# Learned estimates of DFT results for materials that may not exist (not simulated directly)

ML-r2SCAN meta-GGA predicts that Au₄Gd₃BaO₄ [P4/nmm, tetragonal] (remark: probably metallic, and in good metals electrons carry most of the heat) has a minimum lattice thermal conductivity κ_min of 0.55 W/(m·K). ML-r2SCAN+rVV10 gives α-Sn₂Hg₃K₂S₈ a minimum lattice thermal conductivity κ_min of 0.37 W/(m·K). ML-r2SCAN meta-GGA gives ScO₂Si₂ [Pbcm, orthorhombic] (remark: probably metallic, and in good metals electrons carry most of the heat) a minimum lattice thermal conductivity κ_min of 1.6 W/(m·K). ML-r2SCAN meta-GGA gives Zn₂GeS₄ [I4̄2m, tetragonal] a minimum lattice thermal conductivity κ_min of 0.73 W/(m·K). ML-r2SCAN meta-GGA predicts that Cu₃NiEr₂ [P4mm, tetragonal] (remark: probably metallic, and in good metals electrons carry most of the heat) has a minimum lattice thermal conductivity κ_min of 0.63 W/(m·K). ML-r2SCAN meta-GGA gives Ga₃Ir₄TaLa₂ [P4̄m2, tetragonal] (remark: probably metallic, and in good metals electrons carry most of the heat) a minimum lattice thermal conductivity κ_min of 0.57 W/(m·K). ML-r2SCAN meta-GGA gives PbFCl-type PmOCl a minimum lattice thermal conductivity κ_min of 0.80 W/(m·K). ML-r2SCAN meta-GGA gives Ir₄Zn₄AlBa₈ [Cmc2₁, orthorhombic] (remark: probably metallic, and in good metals electrons carry most of the heat) a minimum lattice thermal conductivity κ_min of 0.28 W/(m·K). ML-r2SCAN meta-GGA gives K₁₀O₃I₄ [I4/mmm, tetragonal] a minimum lattice thermal conductivity κ_min of 0.41 W/(m·K). ML-r2SCAN meta-GGA gives CuRhBa₂P₂ [I4̄m2, tetragonal] (remark: probably metallic, and in good metals electrons carry most of the heat) a minimum lattice thermal conductivity κ_min of 0.59 W/(m·K). ML-r2SCAN meta-GGA gives Eu2MgBeGe2 [P21/c] (remark: probably metallic, and in good metals electrons carry most of the heat) a minimum lattice thermal conductivity κ_min of 0.65 W/(m·K). ML-r2SCAN meta-GGA gives Hf₅B [Cmmm, orthorhombic] (remark: probably metallic, and in good metals electrons carry most of the heat) a minimum lattice thermal conductivity κ_min of 0.63 W/(m·K). ML-r2SCAN meta-GGA gives ZnAu₂Ca₅ [Imm2, orthorhombic] (remark: probably metallic, and in good metals electrons carry most of the heat) a minimum lattice thermal conductivity κ_min of 0.40 W/(m·K). ML-r2SCAN meta-GGA predicts that SbAl₄ [I4/mmm, tetragonal] (remark: probably metallic, and in good metals electrons carry most of the heat) has a minimum lattice thermal conductivity κ_min of 0.77 W/(m·K). ML-r2SCAN meta-GGA predicts that Ga₂PtAu [P2₁, monoclinic] (remark: probably metallic, and in good metals electrons carry most of the heat) has a minimum lattice thermal conductivity κ_min of 0.65 W/(m·K). ML-r2SCAN meta-GGA gives YCo4Ge6 [I-42m] (remark: probably metallic, and in good metals electrons carry most of the heat) a minimum lattice thermal conductivity κ_min of 1.0 W/(m·K). ML-r2SCAN meta-GGA gives cobalt arsenide [P6₃/mmc, hexagonal] (remark: probably metallic, and in good metals electrons carry most of the heat) a minimum lattice thermal conductivity κ_min of 1.2 W/(m·K). ML-r2SCAN meta-GGA gives Al₆Pt₅Ru [Immm, orthorhombic] (remark: probably metallic, and in good metals electrons carry most of the heat) a minimum lattice thermal conductivity κ_min of 0.9 W/(m·K). ML-r2SCAN meta-GGA gives Cu₉As₈O₃₂ [P1̄, triclinic] a minimum lattice thermal conductivity κ_min of 1.1 W/(m·K). ML-r2SCAN meta-GGA gives GaMg₄Ba₅ [P4/mmm, tetragonal] (remark: probably metallic, and in good metals electrons carry most of the heat) a minimum lattice thermal conductivity κ_min of 0.32 W/(m·K). ML-r2SCAN meta-GGA gives TaMn₂ [Pnma, orthorhombic] (remark: probably metallic, and in good metals electrons carry most of the heat) a minimum lattice thermal conductivity κ_min of 1.0 W/(m·K). ML-r2SCAN meta-GGA predicts that Ti₂TePt₂S [Pnnm, orthorhombic] (remark: probably metallic, and in good metals electrons carry most of the heat) has a minimum lattice thermal conductivity κ_min of 0.64 W/(m·K). ML-r2SCAN+U gives SiMoO₄ [I4₁md, tetragonal] a minimum lattice thermal conductivity κ_min of 2.4 W/(m·K). ML-r2SCAN meta-GGA gives GaZnSc₆ [I4/mmm, tetragonal] (remark: probably metallic, and in good metals electrons carry most of the heat) a minimum lattice thermal conductivity κ_min of 0.9 W/(m·K).